Surrogate-model predictions

Ti(0001) grown on LaRhO₃(001) by ML-r2SCAN+rVV10 (remark: this method failed a lab check: work of separation) → work of separation 6.2 J/m²